These calculated values have been blurred a little, so none is exact

diamond cubic elemental silicon, Pt–Sn complex (Pt<sub>Si</sub>–Sn<sub>Si</sub>) by approximate HSE06 -> E<sub>bind</sub> for Pt<sub>Si</sub><sup>•</sup> + Sn<sub>Si</sub><sup>×</sup> → (Pt<sub>Si</sub>–Sn<sub>Si</sub>)<sup>•</sup> (isolated defects minus complex) -0.01 eV